Machine-learning estimates, not calculations

| compound | symmetry | case | method | remark | result |
|---|---|---|---|---|---|
| cubic CaF2 | - | pair made of interstitial vanadium and sulfur replacing fluorine | ML-predicted HSE06 hybrid DFT | shallow levels aren't counted | transition level above valence band (+5/+3) 1.78 eV |
| alpha-quartz SiO2 | P3221 | F on O's site next to interstitial Be | surrogate HSE06 hybrid DFT | shallow levels aren't counted | transition level above valence band (+1/-1) 6.55 eV |
| ZnSe | F-43m | gallium hopping between interstitial positions, zinc-blende, charge state +3 | ML-predicted HSE06 hybrid DFT | - | migration barrier 1.23 eV |
| cubic In2O3 | - | vacancy–lithium complex (Va_In–Li_In) | ML-predicted HSE06 hybrid DFT | shallow levels aren't counted | transition level above valence band (0/-1) 1.42 eV |
| wurtzite GaN | P6_3mc | nitrogen–chlorine complex (N_i–Cl_N) | surrogate HSE06 hybrid DFT | - | binding energy (positive if they attract) (Cl_N(+2) + N_i(-1) → Cl_N–N_i(+1)) 1.62 eV |
| 4H-SiC | P63mc | Al on Si's site next to Zr on Si's site | surrogate HSE06 hybrid DFT | - | binding energy (positive if they attract) (Al_Si(-1) + Zr_Si(0) → Al_Si–Zr_Si(-1)) 0.04 eV |
| cubic CdTe | - | magnesium–bromine complex (Mg_Cd–Br_Te) | ML-HSE06 hybrid DFT | - | binding energy (positive if they attract) (Br_Te(+1) + Mg_Cd(0) → Br_Te–Mg_Cd(+1)) 0.2 eV |
| GaAs | F-43m | diffusion of the Cd_Ga-Va_Ga complex, zinc-blende, charge state -4 | ML-predicted r2SCAN meta-GGA | - | migration barrier 2.05 eV |